Estimates for ideal, clean interfaces

ML-r²SCAN+rVV10 predicts that R-3c Ti2O3(01-12) on P43212 SiO2(001) (remark: this method failed a lab check: work of separation) has a W<sub>sep</sub> of 2.6 J/m2.
ML-r²SCAN+rVV10 gives Pnma Cr3C(010) on P42/mnm MgH2(101) (remark: this method failed a lab check: work of separation) a W<sub>sep</sub> of 2.8 J/m2.
ML-r²SCAN+rVV10 gives TiRu(110) grown on CuAlS<sub>2</sub>(110) (remark: this method failed a lab check: work of separation) a W<sub>sep</sub> of 2.3 J/m2.
ML-r²SCAN+rVV10 predicts that NbGe<sub>2</sub>(0001) grown on MgMoN<sub>2</sub>(0001) (remark: this method failed a lab check: work of separation) has a W<sub>sep</sub> of 2 J/m2.
ML-r²SCAN+rVV10 gives Ce(111) in contact with B-ended NbB<sub>2</sub>(0001) (aluminium diboride type) (remark: this method has passed no lab check, and failed one on pairs that react) a W<sub>sep</sub> of 5 J/m2.
ML-r²SCAN+rVV10 predicts that Ccce AuSn4(010) on Pnnm PtGe2(110) has a W<sub>sep</sub> of 1 J/m2.
ML-r²SCAN+rVV10 predicts that CuAl(11-2) grown on BaAu<sub>2</sub>P<sub>4</sub>(001) (remark: this method failed a lab check: work of separation) has a W<sub>sep</sub> of 2 J/m2.
ML-r²SCAN+rVV10 gives Cu(110) grown on Sb(01-15) a W<sub>sep</sub> of 1.7 J/m2.
ML-r²SCAN+rVV10 predicts that AuZn(100) grown on FeSi(100) (remark: this method failed a lab check: work of separation) has a W<sub>sep</sub> of 3.4 J/m2.
ML-r²SCAN+rVV10 predicts that LaPt<sub>2</sub>(100) grown on CaO(100) (remark: this method failed a lab check: work of separation) has a W<sub>sep</sub> of 1 J/m2.
ML-r²SCAN+rVV10 gives P213 CoSi(111) on P63/mmc MnBi(10-10) a W<sub>sep</sub> of 2.2 J/m2.
ML-r²SCAN+rVV10 predicts that Im-3m Fe(100) on Pm-3m NbIr3(111) has a W<sub>sep</sub> of 4.7 J/m2.